Within ML-r²SCAN+rVV10, Hf$_{0.59}$Al$_{0.19}$Zr$_{0.17}$Ti$_{0.05}$O$_{1.91}$ glass (remark: a learned potential made the glass) is found to have a Young's modulus of 148 GPa.
the LaGa$_x$Y$_{1-x}$O$_3$ (x = 0.25)/LaAl$_x$Lu$_{1-x}$O$_3$ (x = 0.25) heterojunction on a (001) LaScO$_3$ substrate was studied in an ML model of a dielectric-dependent hybrid with spin–orbit coupling (remark: this method failed a lab check), where its barrier height for electrons going from LaGa$_{0.25}$Y$_{0.75}$O$_3$ to LaAl$_{0.25}$Lu$_{0.75}$O$_3$ equals 0.28 eV.
Within ML-r²SCAN+rVV10, Rb3NaPu2Se6 (space group C2/m) is found to have an effective mass of holes of 3.23 mₑ.
Within ML-DFT (r2SCAN), Rb6Ba4TiSn3O16 (space group C2/c) is found to have an effective mass of holes of 6.9 mₑ.